Surrogate-model predictions

We ran ML-HSE on the C–Te complex (C(O)–Te(O)) in rutile germanium oxide (remark: shallow levels aren't counted) and found that its (+/0) CTL above the VBM is 2.09 eV.
When Ge on Mo's site next to a vacancy of Mo in 2H-MoS2 [P63/mmc] is calculated with ML-HSE (remark: shallow levels aren't counted), the (2−/3−) CTL above the VBM is 1.23 eV.
We ran ML-predicted HSE on the Lu–As complex (Lu(In)–As(i)) in CuAu-I ordered As2GaIn (an ordered alloy) (remark: shallow levels aren't counted) and found that its (2+/+) CTL above the VBM is 0.03 eV.
We ran ML-estimated HSE on Br on N's site next to a vacancy of Ga in wurtzite GaN [P63mc] (remark: shallow levels aren't counted) and found that its (0/−) CTL above the VBM is 1.67 eV.
When the Cl–Mo complex (Cl(O)–Mo(Al)) in rhombohedral lanthanum aluminum oxide is calculated with estimated HSE (remark: shallow levels aren't counted), the (4+/3+) CTL above the VBM is 2.21 eV.
We ran surrogate HSE on N on P's site next to Sr on In's site in zinc-blende InP [F-43m] (remark: shallow levels aren't counted) and found that its (+/−) CTL above the VBM is 0.06 eV.
We ran ML-estimated HSE on a defect pair of a Fe-for-Ce substitution and the vanadium interstitial in fluorite cerium(IV) oxide (remark: shallow levels aren't counted) and found that its (−/2−) CTL above the VBM is 3.28 eV.
When the Na–Sr complex (Na(Zn)–Sr(Zn)) in wurtzite zinc monoxide [P63mc] is calculated with ML-estimated HSE (remark: shallow levels aren't counted), the (0/−) CTL above the VBM is 0.2 eV.
We ran ML-predicted HSE on Al on Mg's site next to Nb on Mg's site in MgO [Fm-3m] (remark: shallow levels aren't counted) and found that its (3+/2+) CTL above the VBM is 3.33 eV.
We ran ML-predicted HSE on the Fe–H complex (Fe(In)–H(i)) in indium gallium zinc oxide (InGaZnO4) [P2/m] (an ordered alloy) (remark: shallow levels aren't counted) and found that its (2+/+) CTL above the VBM is 0.03 eV.
We ran ML-HSE on Mg on Hf's site next to Mn on Hf's site in HfO2 [Pca21] (remark: shallow levels aren't counted) and found that its (4−/5−) CTL above the VBM is 5.21 eV.
When the vacancy–Mn complex (Vac(C)–Mn(i)) in 4H-carborundum is calculated with surrogate HSE (remark: shallow levels aren't counted), the (3+/2+) CTL above the VBM is 0.36 eV.
When Fe on Si's site next to P on Si's site in α-quartz SiO2 [P3221] is calculated with surrogate HSE (remark: shallow levels aren't counted), the (0/2−) CTL above the VBM is 6.72 eV.
We ran estimated HSE on the Mo–Ti complex (Mo(In)–Ti(In)) in bixbyite indium sesquioxide (remark: shallow levels aren't counted) and found that its (4+/3+) CTL above the VBM is 1.4 eV.
When the Co–F complex (Co(i)–F(i)) in sinoite (disilicon dinitride oxide) is calculated with ML-HSE (remark: shallow levels aren't counted), the (0/2−) CTL above the VBM is 5.21 eV.
When the Cl–Hf complex (Cl(O)–Hf(Zr)) in monoclinic zirconium oxide [P21/c] is calculated with ML-predicted HSE (remark: shallow levels aren't counted), the (0/−) CTL above the VBM is 5.03 eV.
We ran estimated HSE on the As–Sn complex (As(N)–Sn(Al)) in wurtzite aluminium nitride (remark: shallow levels aren't counted) and found that its (2+/+) CTL above the VBM is 0.59 eV.
When the P–Zn complex (P(Ga)–Zn(Ga)) in zincblende gallium monoarsenide is calculated with ML-predicted HSE (remark: shallow levels aren't counted), the (0/−) CTL above the VBM is 1.13 eV.
When the B–Zn complex (B(Si)–Zn(Hf)) in hafnon (hafnium(IV) silicate) is calculated with ML-predicted HSE (remark: shallow levels aren't counted), the (−/2−) CTL above the VBM is 1.94 eV.
When the Cu–O complex (Cu(i)–O(i)) in corundum (aluminium oxide) is calculated with ML-HSE (remark: shallow levels aren't counted), the (3+/2+) CTL above the VBM is 0.79 eV.
When the Hf–N complex (Hf(Sn)–N(O)) in rutile tin(IV) oxide is calculated with ML-HSE (remark: shallow levels aren't counted), the (3+/2+) CTL above the VBM is 0.85 eV.
When As on Ti's site next to W on Ti's site in anatase TiO2 [I41/amd] is calculated with ML-estimated HSE (remark: shallow levels aren't counted), the (3+/2+) CTL above the VBM is 3.19 eV.
When the Cr–Cr complex (Cr(i)–Cr(i)) in c-elemental silicon is calculated with estimated HSE (remark: shallow levels aren't counted), the (+/0) CTL above the VBM is 0.99 eV.
When the Ag–Zn complex (Ag(Ga)–Zn(Ga)) in β-gallia [C2/m] is calculated with ML-HSE (remark: shallow levels aren't counted), the (0/−) CTL above the VBM is 1.24 eV.